ML-r2SCAN+rVV10 gives KLuSe2 in #166 a widest gap in the phonon density of states of 0 cm^-1.
ML-r2SCAN gives Rh2Sn in Cmmm a widest gap in the phonon density of states of 0 cm^-1.
ML-r2SCAN+rVV10 gives SnNO3F in #14 a widest gap in the phonon density of states of 422 cm^-1.
ML-r2SCAN predicts that SrGa2 in P6/mmm has a widest gap in the phonon density of states of 9 cm^-1.
ML-r2SCAN+rVV10 gives Sr4GeTe5 in I4 a widest gap in the phonon density of states of 0 cm^-1.
ML-r2SCAN+rVV10 predicts that Rb3AuSe2 in #63 has a widest gap in the phonon density of states of 46 cm^-1.
ML-r2SCAN predicts that Nd9Ho2Tm3Si2O25 in #1 has a widest gap in the phonon density of states of 148 cm^-1.
ML-r2SCAN gives LaAs5S2O7 in #14 a widest gap in the phonon density of states of 75 cm^-1.
ML-r2SCAN predicts that Mg9Cu2Ca4O14 in #12 has a widest gap in the phonon density of states of 0 cm^-1.
ML-r2SCAN predicts that RbY2CoO5 in #4 has a widest gap in the phonon density of states of 24 cm^-1.
ML-r2SCAN predicts that TiCoBi in #216 has a widest gap in the phonon density of states of 27 cm^-1.
ML-r2SCAN+rVV10 gives Cd3Se2S in #5 a widest gap in the phonon density of states of 58 cm^-1.
ML-r2SCAN predicts that Tl3BSe3 in #11 has a widest gap in the phonon density of states of 372 cm^-1.
ML-r2SCAN+rVV10 gives Li2AgSb in #63 a widest gap in the phonon density of states of 27 cm^-1.
ML-r2SCAN predicts that Bi4O3(AlO3)2 in #14 has a widest gap in the phonon density of states of 52 cm^-1.
ML-r2SCAN predicts that TeGeAs in C2 has a widest gap in the phonon density of states of 24 cm^-1.
ML-r2SCAN+U predicts that Mn3Cd2O7 in #36 has a widest gap in the phonon density of states of 0 cm^-1.
ML-r2SCAN gives KZr2(AsO4)3 in #167 a widest gap in the phonon density of states of 314 cm^-1.
ML-r2SCAN+U predicts that Ag2FeF6 in P-1 has a widest gap in the phonon density of states of 10 cm^-1.
ML-r2SCAN predicts that NaTl3In4Te2O12 in #12 has a widest gap in the phonon density of states of 16 cm^-1.
ML-r2SCAN predicts that HRu7 in #187 has a widest gap in the phonon density of states of 284 cm^-1.
ML-r2SCAN predicts that Ca2ThH8 in #57 has a widest gap in the phonon density of states of 164 cm^-1.
ML-r2SCAN gives genthelvite (Zn4Be3Si3O12S) a widest gap in the phonon density of states of 91 cm^-1.
ML-r2SCAN predicts that Ba3Bi6Te2O14 in P-1 has a widest gap in the phonon density of states of 28 cm^-1.